Values estimated by a neural network (not calculations).

ML-r²SCAN shifted to the HSE06 gap+SOC run on Sr2MgUO6 [P21/c] finished: direct absorption at 589 nm = 0.0 per μm
ML-r²SCAN shifted to the HSE06 gap run on RbCdH₃ [I4/mmm] finished: direct absorption at 589 nm = 0.0 per μm
ML-r²SCAN+rVV10 shifted to the HSE06 gap run on Cs₂Na₂TeSe [P4mm] finished: direct absorption at 589 nm = 0.0 per μm
ML-r²SCAN+rVV10 shifted to the HSE06 gap run on Cr₂Bi₄H₁₈C₁₃Cl₂ [I4/m] finished: direct absorption at 589 nm = 0.0 per μm
ML-r²SCAN shifted to the HSE06 gap run on AcPaGe₂O₈ [I4̄m2] finished: direct absorption at 589 nm = 0.0 per μm
ML-r²SCAN shifted to the HSE06 gap run on indium antimonate [C2/m] finished: direct absorption at 589 nm = 0.0 per μm
ML-r²SCAN shifted to the HSE06 gap run on KYb(BH₄)₄ [Cccm] finished: direct absorption at 589 nm = 0.0 per μm
ML-r²SCAN shifted to the HSE06 gap run on CrTiO3(OH) [Pmc21] finished: direct absorption at 589 nm = 0.0 per μm
ML-r²SCAN shifted to the HSE06 gap run on Sc₃Ga₂IrF₁₂ [I4/mcm] finished: direct absorption at 589 nm = 0.0 per μm
ML-r²SCAN+rVV10 shifted to the HSE06 gap run on rubidium hexafluorohafnate [Fm3̄m] finished: direct absorption at 589 nm = 0.0 per μm
ML-r²SCAN shifted to the HSE06 gap run on Ba₂RhTaO₆ [I4/m] finished: direct absorption at 589 nm = 0.0 per μm
ML-r²SCAN shifted to the HSE06 gap run on rubidium hexafluorophosphate [R3̄] finished: direct absorption at 589 nm = 0.0 per μm
ML-r²SCAN+rVV10 shifted to the HSE06 gap run on Rb₄K₂SbAs [P4₁22] finished: direct absorption at 589 nm = 19.5 per μm
ML-r²SCAN+U shifted to the HSE06 gap run on Sr₄In₃CrSiBO₁₄ [P1] finished: direct absorption at 589 nm = 0.0 per μm
ML-r²SCAN shifted to the HSE06 gap run on SrCdMnSe₃ [Cmcm] finished: direct absorption at 589 nm = 0.0 per μm
ML-r²SCAN shifted to the HSE06 gap run on RbIn₅Se₈ [C2/m] finished: direct absorption at 589 nm = 2.7 per μm
ML-r²SCAN+U shifted to the HSE06 gap run on Li₃HfV₂O₆ [P1̄] finished: direct absorption at 589 nm = 12.1 per μm
ML-r²SCAN+rVV10 shifted to the HSE06 gap run on Cs2BeIn4Ge3Te12 [C2/c] finished: direct absorption at 589 nm = 2.6 per μm
ML-r²SCAN shifted to the HSE06 gap run on Rb₂PbZr₃O₈ [R3m] finished: direct absorption at 589 nm = 0.0 per μm
ML-r²SCAN shifted to the HSE06 gap run on Cs₂SnSb₂O₆ [P3̄m1] finished: direct absorption at 589 nm = 0.0 per μm
ML-r²SCAN shifted to the HSE06 gap run on NpP₂ClO₈ [C2/m] finished: direct absorption at 589 nm = 2.1 per μm
ML-r²SCAN shifted to the HSE06 gap run on aluminium tantalate [Pnc2] finished: direct absorption at 589 nm = 0.0 per μm
ML-r²SCAN shifted to the HSE06 gap run on Ni₄BiO(PO₄)₃ [P2₁/m] finished: direct absorption at 589 nm = 0.0 per μm
ML-r²SCAN+rVV10 shifted to the HSE06 gap run on Ge₁₂H₁₈Mg₃N₁₂O₂S₄ [P1̄] finished: direct absorption at 589 nm = 0.0 per μm
ML-r²SCAN shifted to the HSE06 gap run on praseodymium stannate [Fd3̄m] finished: direct absorption at 589 nm = 0.0 per μm
ML-r²SCAN+rVV10 shifted to the HSE06 gap run on MgErO₂Br [P2₁/m] finished: direct absorption at 589 nm = 0.0 per μm
ML-r²SCAN+rVV10 shifted to the HSE06 gap run on C16H6Zn2N16 [P21/c] finished: direct absorption at 589 nm = 0.0 per μm
ML-r²SCAN+rVV10 shifted to the HSE06 gap run on MgThBr₆ [C2/m] finished: direct absorption at 589 nm = 0.0 per μm
ML-r²SCAN+rVV10 shifted to the HSE06 gap run on Ce₄(P₂Se₆)₃ [P2₁/c] finished: direct absorption at 589 nm = 0.1 per μm
ML-r²SCAN+U shifted to the HSE06 gap run on KNa2Ni2O4 [P21/c] finished: direct absorption at 589 nm = 0.1 per μm
ML-r²SCAN+U+rVV10 shifted to the HSE06 gap run on FeTi2O6 [C2/c] finished: direct absorption at 589 nm = 0.1 per μm
ML-r²SCAN+rVV10 shifted to the HSE06 gap run on Ir₂HfBr₅Cl [I4mm] finished: direct absorption at 589 nm = 0.1 per μm